A fitted model's guesses for materials that may not exist:

crystal; functional; remark; density ρ [g/cc]
amorphous Sb21Ge8S71; ML-r²SCAN+rVV10; a learned potential made the glass; 3.3
amorphous Al60Si26La14 oxide; ML-r²SCAN+rVV10; a learned potential made the glass; 3.5
melt-quenched amorphous Zr–Si–Hf–Ti–O (14.7 at.% Zr, 8.3 at.% Si, 6 at.% Hf, 4.3 at.% Ti and 66.7 at.% O); ML-r²SCAN+rVV10; a learned potential made the glass; 5.2
a-FeZrBP (atomic ratio Fe:Zr:B:P = 67:7:11:15); ML-DFT-r2SCAN; a learned potential made the glass; 7.0
amorphous Si86Fe14 oxide; ML-r²SCAN+rVV10; a learned potential made the glass; 2.4
melt-quenched amorphous In–Ga–Sn–Zn–O (30.2 at.% In, 4 at.% Ga, 3.6 at.% Sn, 2 at.% Zn and 60.3 at.% O); ML-r²SCAN+rVV10; a learned potential made the glass; 6.7
melt-quenched amorphous Si–Y–Hf–O–N (33.7 at.% Si, 4 at.% Y, 2 at.% Hf, 26.6 at.% O and 33.8 at.% N); ML-r²SCAN+rVV10; a learned potential made the glass; 3.5
melt-quenched amorphous Sn–In–Al–O (21.4 at.% Sn, 10.4 at.% In, 3.9 at.% Al and 64.3 at.% O); ML-r²SCAN+rVV10; a learned potential made the glass; 6.4
melt-quenched amorphous Sn–Ga–Ge–O (21.9 at.% Sn, 11.6 at.% Ga, 1.8 at.% Ge and 64.7 at.% O); ML-r²SCAN+rVV10; a learned potential made the glass; 6.2
amorphous Nb36Sc37Te27; ML-r²SCAN+rVV10; a learned potential made the glass; 5.7
amorphous Al56Si28Co16 oxide; ML-r²SCAN+rVV10; a learned potential made the glass; 3.1
melt-quenched amorphous Zr–Al–O (24.3 at.% Zr, 10.9 at.% Al and 64.9 at.% O); ML-r²SCAN+rVV10; a learned potential made the glass; 4.9
melt-quenched amorphous Hf–Al–O–N (20.9 at.% Hf, 20.1 at.% Al, 33 at.% O and 26 at.% N); ML-r²SCAN+rVV10; a learned potential made the glass; 7.2
a-CuTiB (atomic ratio Cu:Ti:B = 52:25:23); ML-DFT-r2SCAN; a learned potential made the glass; 6.8
melt-quenched amorphous Si–Al–B–O–N (21.5 at.% Si, 14.2 at.% Al, 7.3 at.% B, 19.9 at.% O and 37 at.% N); ML-r²SCAN+rVV10; a learned potential made the glass; 2.8
melt-quenched amorphous Ti–La–P–O (18.9 at.% Ti, 8.4 at.% La, 6.4 at.% P and 66.3 at.% O); ML-r²SCAN+rVV10; a learned potential made the glass; 4.3
a-FeCoB (atomic ratio Fe:Co:B = 41:36:23); ML-DFT-r2SCAN; a learned potential made the glass; 7.7
a-HfTaB (atomic ratio Hf:Ta:B = 53:29:18); ML-DFT-r2SCAN; a learned potential made the glass; 13.8
melt-quenched amorphous Al–Si–La–O (27.4 at.% Al, 6.9 at.% Si, 4.2 at.% La and 61.4 at.% O); ML-r²SCAN+rVV10; a learned potential made the glass; 3.5
melt-quenched amorphous Si–Mg–O–N (28 at.% Si, 15.7 at.% Mg, 25.3 at.% O and 30.9 at.% N); ML-r²SCAN+rVV10; a learned potential made the glass; 2.9
amorphous B29Ge16La55; ML-r²SCAN+rVV10; a learned potential made the glass; 5.9
melt-quenched amorphous GaPTeSe (atomic ratio Ga:P:Te:Se = 24:12:17:47); ML-r²SCAN+rVV10; a learned potential made the glass; 4.6
melt-quenched amorphous Zr–Sr–La–O (14.4 at.% Zr, 14 at.% Sr, 11.6 at.% La and 60.1 at.% O); ML-r²SCAN+rVV10; a learned potential made the glass; 5.3
a-NiFeSiB (atomic ratio Ni:Fe:Si:B = 42:38:13:7); ML-DFT-r2SCAN; a learned potential made the glass; 7.6